Output of a DFT surrogate (not simulated directly)

At the ML-DFT-r2SCAN level, a neutral vacant S site (VS) in FrDyS₂ (space group No. 166) (S-rich) shows an energy of formation of 5.00 eV.
According to ML-DFT-r2SCAN, the crystalline MoTa/SiO₂ interface (remark: a learned potential made the glass) has a rigid work of separation of 2.08 J/m2.
According to ML-r2SCAN+rVV10, Bi2SnSe4 (space group Pnma) has a shear elastic modulus of 16.8 GPa.
At the ML-DFT-HSE06 level, CaCu₆HgIn₆O₁₄ (space group No. 148) shows an estimated band gap of 1.65 eV.
According to an ML model of a dielectric-dependent hybrid with spin–orbit coupling, SrSnO3/Ba0.5Sr0.5Sn0.75Ge0.25O3 on LaScO3(001) (remark: this method failed a lab check) has a CBO (Ba₀.₅Sr₀.₅Sn₀.₇₅Ge₀.₂₅O₃ relative to SrSnO₃) of -0.89 eV.
According to ML-DFT-HSE06, the (110) surface of Zn₂OS (space group No. 122) (from the bulk band edges) has an IP of 6.74 eV.
According to ML-DFT-HSE06, CaSiAs₂S₆ (space group No. 60) has an estimated band gap of 2.81 eV.
According to ML-DFT-r2SCAN, Sc₂PdCu (space group No. 225) has a bulk resistivity at room temperature of 15.7 uOhm cm.
At the ML-r2SCAN with hybrid band edges level, SiGe with an Y₀.₉Ti₀.₁O₀.₉₄N₀.₄ overlayer (remark: a learned potential made the glass; this method failed a lab check) shows a CBO (Y₀.₉Ti₀.₁O₀.₉₄N₀.₄ relative to SiGe) of 1.41 eV.
At the ML-DFT-r2SCAN level, Ba₂Ra(AlO₃)₂ (space group No. 166) (remark: without LO-TO splitting) shows a highest Γ-point phonon frequency of 858 cm-1.
According to ML-r2SCAN on a learned potential's paths, Cu migration by the vacancy mechanism in BaCu2O2 (space group I41/amd) (charge: 1, path: the easiest) has a migration energy of 0.83 eV.
At the ML-DFT-r2SCAN level, In₂AsP(001) contacted by Cu shows an interfacial energy γ of 0.93 J/m2.